ML estimates for real and hypothetical materials

Calculations on Li replacing Zn in wurtzstannite copper zinc silicon selenide with ML-r2SCAN with HSE06 band edges (remark: further charges may be stable) yield a transition level above valence band (0/-1) of 0.06 eV.

Calculations on an IrW/a-Al$_2$O$_3$ gate stack with ML-r2SCAN (remark: a learned potential made the glass; this method failed a lab check) yield an effective work function of 4.47 eV.

With ML-r2SCAN and r2SCAN+rVV10, we obtain for monoclinic Ge$_2$HfSe$_6$ in #15 a static dielectric constant of 12.3.

Calculations on rhombohedral Ca$_4$PdO$_6$ in #146 with ML-r2SCAN, quasi-harmonic to first order yield a mean linear thermal expansion at 300 K by r2SCAN of 11.1 10⁻⁶/K.

Calculations on P-doped Ni at 650 K with ML-r2SCAN yield a free energy of segregation to grain boundaries of -1.03 eV.

With ML-r2SCAN+rVV10, we obtain for amorphous In41Zn36Mo16Sn7 oxide (remark: a learned potential made the glass) a density of 6.40 g/cm³.

With ML-r2SCAN, we obtain for the (100) face of cubic Ru$_3$AuSi$_4$ in #229 a surface energy of 0.87 J/m2.

With ML-r2SCAN+rVV10, we obtain for cubic K$_3$Ba$_2$TlSnS$_7$ in #218 a formation energy of -1.41 eV/atom.

Calculations on the (031) face of orthorhombic YbRhB$_4$ in #55 with ML-RPBE yield an adsorption energy of H by RPBE of -0.83 eV.

Calculations on the In$_{0.375}$Ga$_{0.625}$As$_{0.3125}$P$_{0.6875}$/In$_{0.625}$Al$_{0.375}$As$_{0.25}$P$_{0.75}$ heterojunction on GaAs(001) with ML-HSE06 with spin–orbit coupling (remark: this method failed a lab check) yield an electron barrier from the first layer into the second of 0.20 eV.

Calculations on hexagonal Nb$_3$GaC$_2$ in #194 with ML-r2SCAN, quasi-harmonic to first order yield a mean linear thermal expansion at 300 K by r2SCAN of 6.5 10⁻⁶/K.

With ML-HSE06, we obtain for the (0001) face of trigonal CsK$_2$Sc(PO$_4$)$_2$ in #164 (from the bulk band edges) an ionization potential of 6.38 eV.

Calculations on monoclinic Cs$_3$VO$_3$Se in #11 with ML-r2SCAN+rVV10 yield an electron effective mass of 5.4 m_e.

With ML-r2SCAN+rVV10 with HSE06 band edges, we obtain for tetragonal Ga$_2$AsP(001) [zincblende (100)] with a cubic Rb$_2$O(110) overlayer, coincidence cell 2 a valence offset (film less substrate) of -0.78 eV.

With ML-r2SCAN+U, we obtain for orthorhombic Ba$_4$Al$_2$PtO$_{10}$ in #64 an electron effective mass of 10.1 m_e.

Calculations on Ga replacing Mg in tetragonal MgHgTe$_2$ in #122 with ML-r2SCAN+rVV10 with HSE06 band edges (remark: further charges may be stable) yield a transition level above valence band (+1/0) of 1.59 eV.

With ML-r2SCAN, we obtain for the (10-1) surface of Mg4Zn24Te22Se3S3 in C2/m an ionization potential of 5.56 eV.

With ML-r2SCAN, we obtain for AuZn on ZnSe(001) an interface energy of 0.73 J/m².

Calculations on the (100) face of cubic titanium carbide in #225 with ML-RPBE yield an adsorption energy of CO by RPBE of -0.89 eV.

Calculations on the (103) face of tetragonal ScSe$_2$Ge$_2$ in #139 with an ML model of the study of adsorption in HSE06 (starting from r2SCAN's structures) yield an adsorption energy of OH by HSE06 of -0.78 eV.

Calculations on Zr8Ta in I4/mmm with ML-r2SCAN yield a predicted band gap of 0.00 eV.

Calculations on the In$_{0.25}$Al$_{0.4375}$Ga$_{0.3125}$N/Mg$_{0.1875}$Cd$_{0.1875}$Zn$_{0.625}$O heterojunction on GaN(0001) with ML-HSE06 with spin–orbit coupling (remark: this method failed a lab check) yield a hole barrier from the first layer into the second of -0.02 eV.

Calculations on I4/mmm Ba2PbO4(001) on F-43m InP(110) with ML-r2SCAN+rVV10 (remark: this method failed a lab check) yield a work of separation of 0.79 J/m².

Calculations on a cubic TmIn$_3$(111)/tetragonal AlInAs$_2$(001) [zincblende (100)] Schottky contact with ML-r2SCAN+rVV10 with HSE06 band edges (remark: this method failed a lab check; 4f levels left out) yield an electron barrier of 0.63 eV.

Calculations on amorphous Sr54Mo46 oxynitride with 19% N with ML-r2SCAN+rVV10 (remark: a learned potential made the glass) yield a Young's modulus of 52.3 GPa.

With ML-r2SCAN+rVV10, we obtain for non-crystalline SiO$_2$-Al$_2$O$_3$-HfO$_2$-TiO$_2$ (molar ratio 46.3:22:25.6:6.1) (remark: a learned potential made the glass) a density of 4.16 g/cm³.

With ML-r2SCAN, we obtain for the neutral Au vacancy in orthorhombic La$_3$Au$_9$In$_2$ in #71 (Au-rich conditions) a formation energy of 0.71 eV.

With ML-r2SCAN, we obtain for the (0001) face of trigonal VSiSbIr$_4$Pt$_2$ in #156 a work function of 4.85 eV.

With ML-RPBE, we obtain for the (001) face of orthorhombic LaNi$_5$Zn$_7$ in #44 an adsorption energy of CO by RPBE of -1.48 eV.

Calculations on monoclinic CoPdTe$_4$ in #12 with ML-r2SCAN yield a bulk modulus of 53 GPa.

Calculations on cubic ZrTi$_3$Te$_4$O$_4$ in #198 with ML-r2SCAN+U yield a bulk modulus of 62 GPa.

Calculations on triclinic Al$_4$Tl$_2$O$_9$ in #2 with ML-r2SCAN yield an electronic permittivity of 4.02.